# Machine-learning estimates for possibly hypothetical materials (not calculations)

Crystal	Space group	Case	Theory	Remark	Result
amorphous Al73Pb27 oxide	-	-	ML-r2SCAN+rVV10	a learned potential made the glass	modulus of elasticity 81 GPa
palladium(100) on top of lanthanum oxychloride (001)	-	-	ML-r2SCAN+rVV10 with HSE06 band edges	this method failed a lab check	barrier height Φ_Bn 2.16 eV
iron-silicon-boron metallic glass (78 at.% Fe, 7 at.% Si and 15 at.% B)	-	-	ML-r2SCAN	a learned potential made the glass	energy of formation ΔE_f 0.01 eV per atom
Si3Ge(112) [diamond structure (110)]/InGaP2(100) [zincblende (110)] heterostructure	-	-	ML-r2SCAN+rVV10 with HSE06 band edges	-	VBO (Si3Ge relative to InGaP2) 0.47 eV
CaMgGe	Pnma, orthorhombic	lithium atom occupying a calcium lattice site (Li_Ca)	ML-HSE06	further charges may be stable	ε(0/−1) − E_v 0.01 eV
Mg2SnO4(0001) surface	P-3m1, trigonal	from the bulk band edges	ML-r2SCAN+U	-	ionization potential (IP) 7.03 eV
Na3Mg6Si12As16P	P1	-	ML-r2SCANh	-	static k value 11.0
CaPd2PtB(0001) surface	P-62m, hexagonal	-	ML-r2SCAN	-	surface energy 1.38 J m-2